These calculated values have been blurred a little, so none is exact

m-ZrO2, complex of an O vacancy and H at an interstitial site
functional: approximate DFT-HSE06
binding energy (positive if they attract) (v_O(-1) + H_i(-1) → v_O–H_i(-2)): 0.7 eV